These calculated values have been blurred a little, so none is exact.

With approximate HSE06, the binding energy of the complex (neutral pair from neutral constituents, energy released on pairing) for the (Fᵢ–Zn_Si) defect complex in elemental silicon-I is 1.95 eV.
Within the approximate HSE06 approximation, the metastable (+/0) level relative to the valence band maximum for Te on P's site next to interstitial H in zinc-blende GaP (F-43m) takes the value about -0.14 eV.
The approximate LDA (VASP, on a learned potential's structure, mesh ang: 32) functional places the average segregation energy per defect for Mo Σ11(332) with C_i at GB site 1 at -2.31 eV.
The value we adopt for the approximate HSE06 (+/0) level's depth below the conduction band minimum of the (S_As–Ga_As) defect complex in zinc-blende gallium monoarsenide (F4̄3m, no. 216) is about 1.2 eV.
For Be migration by the interstitial mechanism in LiTaO3 (R3c, rhombohedral, charge +2), the (0 0 1) in-plane migration barrier at the approximate r2SCAN level of theory is 0.18 eV.
In this work, the VBO (HfSSe relative to PdS₂) for monolayer palladium disulfide stacked on monolayer HfSSe (remark: this method failed a lab check: barrier for holes) at the approximate r2SCAN+rVV10 with HSE06 band edges level is 0.08 eV.
Within the approximate r2SCAN+rVV10 approximation, the work of interfacial separation for copper germanide (001) (Pmmn) on a thorium oxysulfide (001) (P4/nmm) substrate (remark: this method failed a lab check: work of separation) takes the value about 1.47 J/m².
Note that the approximate r2SCAN+rVV10 with HSE06 band edges barrier height ΦBn for the molybdenum dioxide (101) (P4₂/mnm)/AlGaN₂(100) (Pmc2₁) [wurtzite (11-20)] interface (remark: this method failed a lab check: a barrier's change between two metals on one substrate) is about 1.33 eV.
For the a-BaCaO₂/gallium nitride insulator-semiconductor interface (remark: a learned potential made the glass), approximate r2SCAN with hybrid band edges gives the valence band offset (barrier for holes) as about -0.48 eV.
If approximate r2SCAN is used for an interfacial In_Ge or In_Si defect in the Si₀.₇₅Ge₀.₂₅/Si(001) heterostructure (1.69×10¹⁴/cm²) (remark: the alloy is an ordered stand-in), the resulting energy for Si-site substitution in the sixth atomic plane of Si with respect to the main interfacial site is 0.1 eV.
